Estimates from a network trained on simulations for known or invented materials (not first-principles results).

| Formula | Space group | Method | Result |
|---|---|---|---|
| YCs3Se3 | R-3 | ML-r²SCAN | r2SCAN electronic dielectric constant 3.86 |
| NaPSe2 | Cc | ML-r²SCAN | r2SCAN electronic dielectric constant 5.61 |
| BaPtV2O8 | C2/m | ML-r²SCAN | clamped-ion dielectric permittivity ε(∞) 4.43 |
| C20H14ClNO2 | P-1 | ML-HSE | clamped-ion dielectric permittivity ε(∞) 3.12 |